Estimates from a network trained on simulations for possibly hypothetical materials (not calculations)

ML-HSE06 run on triclinic C18H14N4O2(010) [#2], from the bulk band edges finished: IP = 5.76 eV
ML-r²SCAN+rVV10 run on orthorhombic GaScSr2Se5(010) [#36], from the bulk band edges finished: IP = 6.26 eV
ML-r²SCAN with HSE06 band edges run on Mg6SeS5 [C2/m], Cl on S's site (remark: further charges may be stable) finished: (1+/0) CTL above the VBM = 3.53 eV
ML-r²SCAN+rVV10 with HSE06 band edges run on orthorhombic CaO [#29], Li atom occupying a Ca lattice site (LiCa) (remark: further charges may be stable) finished: acceptor ionization energy (0/1−) = 0.90 eV
ML-HSE06 run on orthorhombic Bi2Ba3O [#63] finished: estimated electronic band gap = 0.00 eV
ML-r²SCAN+rVV10 on a learned potential's paths run on KPaGeO5 [P21/c], O migration by the vacancy mechanism, charge: -2, path: the easiest finished: E_mig = 0.66 eV
ML-r²SCAN run on MgZn2Se2 [P63/mmc] finished: high-frequency dielectric constant = 8.2
ML-r²SCAN+U run on CoAlO3 [R-3m] (remark: without LO-TO splitting) finished: maximum zone-center phonon frequency (no LO-TO splitting) = 794 1/cm
ML-r²SCAN with HSE06 band edges run on monoclinic Ga2O3 [#9], Bi atom occupying an O lattice site (BiO) (remark: further charges may be stable) finished: acceptor ionization energy (0/1−) = 3.47 eV
ML-r²SCAN run on orthorhombic Zr2Si(001) [#62] finished: work function Φ = 3.77 eV
ML-r²SCAN+rVV10 run on monoclinic Sr3Cs2Br8 [#12] finished: mh* = 8.6 m_e
ML-r²SCAN with HSE06 band edges run on SrAgAsS3 [P213], N on S's site (remark: further charges may be stable) finished: acceptor ionization energy (0/1−) = 1.03 eV
ML-r²SCAN with HSE06 band edges run on cubic TiMg6O8 [#225], Ag interstitial defect (Ag_{i}), in the growth that favours it most (remark: further charges may be stable) finished: formation energy with the Fermi level at midgap = 3.75 eV
ML-r²SCAN+rVV10 with HSE06 band edges run on PtTe/WSSe monolayer (S side down) contact (remark: this method failed a lab check) finished: φBn = 0.82 eV
ML-r²SCAN+rVV10 run on monoclinic CoGaO4H2(100) [#12] finished: IP = 4.53 eV
ML-r²SCAN+rVV10 run on double perovskite Ca3WO6(001)/orthorhombic YAlO3(100) (remark: this method failed a lab check) finished: ideal work of separation = 2.15 J/m²